# Predictions of a model fitted to DFT for known or invented materials

Within ML-DFT (r2SCAN), the (104) surface of UV2Si2 (space group I4/mmm) is found to have a specific surface energy of 2.04 J/m².